Output of a DFT surrogate for real and hypothetical materials (not first-principles results):

With ML-r2SCAN+rVV10, we obtain for B₃H₁₈C₁₂N₅ (space group P2₁/c, no. 14) a predicted band gap of 4.11 eV.

Calculations on Fe₂SCl₂ (space group F222, no. 22) with ML-r2SCAN+rVV10 yield a predicted band gap of 0.71 eV.

Calculations on ordered Mg₀.₁₈₇₅Zn₀.₈₁₂₅ (space group Amm2, no. 38) with ML-r2SCAN yield a predicted band gap of 0.00 eV.

With ML-r2SCAN, we obtain for GdSO₄·3H₂O (space group Cc, no. 9) a predicted band gap of 4.61 eV.